Surrogate-model predictions

compound	theory	remark	result
P6/mmm LaCu2(10-11) on P-6m2 NbN(10-10)	ML-r2SCAN+rVV10	-	work of separation per unit area 2.41 J m⁻²
I41/amd Sn(100) on Fm-3m BaF2(110)	ML-r2SCAN+rVV10	this method failed a lab check: work of separation	work of separation per unit area 0.31 J m⁻²
Pnnm FeP2(101) on Immm K2PtS2(011)	ML-r2SCAN+rVV10	-	work of separation per unit area 0.52 J m⁻²
cubic ScPd$_{3}$ (100)/cubic Nb$_{3}$Pt (100) interface	ML-r2SCAN+rVV10	-	work of separation per unit area 4.11 J m⁻²
Au (001)/Ga-terminated Ti$_{2}$GaC (0001) stack	ML-r2SCAN+rVV10	this method has passed no lab check, and failed one on pairs that react	interface separation energy 2.68 J m⁻²
trigonal BaMg$_{2}$As$_{2}$ (0001)/α-B$_{6}$O (10$\bar{1}$1) interface	ML-r2SCAN+rVV10	-	work of separation per unit area 1.85 J m⁻²
hexagonal Ti (10$\bar{1}$0)/orthorhombic NbB (010) interface	ML-r2SCAN+rVV10	-	work of separation per unit area 4.76 J m⁻²
Ni(111) on NiSi2(110) (fluorite structure)	ML-r2SCAN+rVV10	this method has passed no lab check, and failed one on pairs that react	interface separation energy 4.08 J m⁻²